Machine-learning estimates (not first-principles results)

compound & symmetry & method & result \\
\hline
La-Mg-In compound LaMg₆In₆ & No. 71 & ML-r²SCAN & V/N 24.2 A^3/atom \\
barium lanthanum zinc oxide (BaLa₂Zn₂O₇) & No. 139 & ML-r²SCAN+U & universal anisotropy index A^U 0.131 \\